Ti-ended 312 MAX-structured Ti3SiC2(0001) with a Cu3Au(111) overlayer by ML-r2SCAN+rVV10 (remark: this method failed a lab check) → contact angle 0 degrees
SiO2(0001) (quartz type) with a Pt(001) overlayer by ML-r2SCAN+rVV10 (remark: this method failed a lab check) → contact angle 148 degrees
rock salt-structured TiN(110) with a RuAl(110) overlayer by ML-r2SCAN+rVV10 (remark: this method failed a lab check) → contact angle 72 degrees
X2 oxyorthosilicate-structured Y2SiO5(−111) with a Ta(110) overlayer by ML-r2SCAN+rVV10 (remark: this method failed a lab check) → contact angle 116 degrees
Mg(0001) on LaOCl(001) (matlockite structure) by ML-r2SCAN+rVV10 (remark: this method failed a lab check) → contact angle 130 degrees
Pb(001) on SrHfO3(001) (orthorhombic perovskite structure) by ML-r2SCAN+rVV10 (remark: this method failed a lab check) → contact angle 80 degrees
Sb(0001) on MoN(10−11) (δ-MoN structure) by ML-r2SCAN+rVV10 (remark: this method failed a lab check) → contact angle 0 degrees
B-ended CuAl2-structured Ta2B(001) with a V(110) overlayer by ML-r2SCAN+rVV10 (remark: this method failed a lab check) → contact angle 21 degrees